# Neural-network predictions for materials that may not exist

We ran ML-r²SCAN with HSE06 band edges on ZrCu₅ deposited on SiGe(100) (remark: this method failed a lab check) and found that its n-SBH is 0.4 eV.
We ran ML-r²SCAN on PdSrCuF₆ (No. 41) and found that its E_f is -2.5 eV/atom.
We ran ML-r²SCAN+rVV10 with HSE06 band edges on V on In's site in BiInSe3 (R3m) (in the growth that favours it most) (remark: further charges may be stable) and found that its defect formation energy E^f for a mid-gap Fermi level is 0.6 eV.
When C₄H₂AgN₂O₂ (No. 15) is calculated with ML-r²SCAN+rVV10, the effective mass of electrons is 4 m_e.
We ran ML-GGA-PBEsol on the FeTa₄Te₄(100) surface (No. 87) and found that its work function is 4.2 eV.
When GaNi₄Y₂Si₃ (No. 115) is calculated with ML-r²SCAN, the intraband plasma frequency is 4.8 eV.
When the ordered In₀.₂₅Ga₀.₅Al₀.₂₅As(010) surface (No. 31) is calculated with ML-r²SCAN, the surface energy per unit area is 0.5 J/m2.
When non-crystalline W₁₁Ge₅₄Te₃₅ (at.%) is calculated with ML-r²SCAN (remark: a learned potential made the glass), the zero-frequency dielectric constant is 26.
We ran ML-r²SCAN on MoCrB2 (I-4m2) and found that its estimated E_gap is 0.0 eV.
When Cd0.5625Mg0.4375S0.875Te0.125/Zn0.6875Cd0.3125S0.25Te0.75 on InP(001) is calculated with ML-HSE06 with spin–orbit coupling (remark: this method failed a lab check), the barrier height for electrons going from Cd₀.₅₆₂₅Mg₀.₄₃₇₅S₀.₈₇₅Te₀.₁₂₅ to Zn₀.₆₈₇₅Cd₀.₃₁₂₅S₀.₂₅Te₀.₇₅ is 0.3 eV.
When the interface of Sn with Si₀.₇₁₈₇₅Ge₀.₁₅₆₂₅Sn₀.₁₂₅, pseudomorphic on Ge(001) is calculated with ML-HSE06 with spin–orbit coupling (remark: this method failed a lab check), the barrier height for holes going from Sn to Si₀.₇₁₈₇₅Ge₀.₁₅₆₂₅Sn₀.₁₂₅ is 0.4 eV.
When a trigonal MgI₂(011̄1)/tetragonal CuInS₂(110) heterostructure is calculated with ML-r²SCAN+rVV10 with HSE06 band edges, the barrier height for holes going from MgI₂ to CuInS₂ is -1.0 eV.
When Cl on S's site in SnSeS (P21/c) is calculated with ML-HSE (remark: further charges may be stable), the (+/0) charge transition level above the VBM is 1.7 eV.
When a La(111) coating on KTaO₃(110) is calculated with ML-r²SCAN+rVV10 with HSE06 band edges, the n-SBH is -0.5 eV.
When a H interstitial in ZnS (No. 216) (in the growth regime where the defect forms most readily) is calculated with ML-r²SCAN with HSE06 band edges (remark: further charges may be stable), the defect formation energy E^f for a mid-gap Fermi level is 2.2 eV.
We ran ML-r²SCAN on LaMn2Al11Zn5Cu2 (Pbam) and found that its estimated E_gap is 0.0 eV.
When Al0.625Ga0.375As0.3125P0.6875/AlP on AlP(110) is calculated with ML-HSE06 with spin–orbit coupling (remark: this method failed a lab check), the barrier height for holes going from Al₀.₆₂₅Ga₀.₃₇₅As₀.₃₁₂₅P₀.₆₈₇₅ to AlP is 0.5 eV.
We ran ML-r²SCAN on ScMn6Si3Ni3 (P4/mmm) and found that its bulk modulus is 120 GPa.
We ran ML-r²SCAN on Ga₃Pt₂Ge (No. 224) and found that its intraband plasma frequency is 6.8 eV.
We ran ML-r²SCAN+rVV10 on non-crystalline Ta₂O₅–SiO₂ (46 mol% Ta₂O₅, 54 mol% SiO₂) (remark: a learned potential made the glass) and found that its mass density ρm is 5.6 g cm⁻³.
We ran ML-r²SCAN on TiScC (No. 166) and found that its estimated E_gap is 0.0 eV.
When Se-site As in InSe (No. 194) (in the growth regime where the defect forms most readily) is calculated with ML-r²SCAN+rVV10 with HSE06 band edges (remark: further charges may be stable), the defect formation energy E^f for a mid-gap Fermi level is 0.9 eV.
When the interface of Ba₀.₅Sr₀.₅Zr₀.₂₅Ge₀.₇₅O₃ with NaTaO₃, pseudomorphic on KTaO₃(001) is calculated with an ML model of a dielectric-dependent hybrid with spin–orbit coupling (remark: this method failed a lab check), the barrier height for holes going from Ba₀.₅Sr₀.₅Zr₀.₂₅Ge₀.₇₅O₃ to NaTaO₃ is 0.2 eV.
When Cu₅GaKTe₂S₃ (No. 123) is calculated with ML-r²SCAN, the intraband plasma frequency is 2.4 eV.
We ran ML-r²SCAN+rVV10 on C24H22FeN4O2 (P-1) and found that its estimated E_gap is 2.1 eV.
We ran ML-r²SCAN on nickel in ruthenium at 450 K and found that its grain boundary segregation free energy is -0.4 eV.
When the Cr_Mg + Mg_Cr antisite pair in Ga₂Zn₅CrMg₂ (No. 127) (charge: 0) is calculated with ML-r²SCAN, the E_f (close antisite pair) is 0.5 eV.
We ran ML-r²SCAN with HSE06 band edges on S-site N in Sc₂O₂S (No. 194) (remark: further charges may be stable) and found that its (0/-) charge transition level above the VBM is 1.1 eV.
We ran ML-r²SCAN on Zr₃Cu₄Si₂ deposited on BP(001) and found that its energy per unit interface area is 0.9 J/m2.
We ran an ML model of a dielectric-dependent hybrid with spin–orbit coupling on the interface of LaScO₃ with Ba₀.₅Ca₀.₅Zr₀.₂₅Hf₀.₇₅O₃, pseudomorphic on SrHfO₃(001) (remark: this method failed a lab check) and found that its barrier height for electrons going from LaScO₃ to Ba₀.₅Ca₀.₅Zr₀.₂₅Hf₀.₇₅O₃ is -0.8 eV.
We ran an ML model of a dielectric-dependent hybrid with spin–orbit coupling on KTaO3/PbTi0.25Ge0.75O3 on SrZr0.75Ge0.25O3(001) (remark: this method failed a lab check) and found that its barrier height for holes going from KTaO₃ to PbTi₀.₂₅Ge₀.₇₅O₃ is -0.9 eV.
When a largely disordered CaCd/a-Al₂O₃ stack, interfacial oxygen 7 nm⁻² is calculated with ML-r²SCAN (remark: a learned potential made the glass), the work of adhesion Wad for rigid separation is 2.8 J/m2.